# Values estimated by a neural network

When PtGeTe4 [C2/m] is calculated with ML-DFT-r2SCAN, the resistivity ρ at 300 K is 38.9 micro-ohm cm.
We ran ML-DFT-r2SCAN on Sr3CuSi3O10 [#125] and found that its bulk modulus B_0 is 99 GPa.